Rough figures, taken from calculations and perturbed at random

We ran approximate hybrid DFT (HSE06) on La on Al's site next to Ti on Al's site in alpha-Al2O3 (R-3c) and found that its trap level E_t − E_v (2+/+) is 0.27 eV.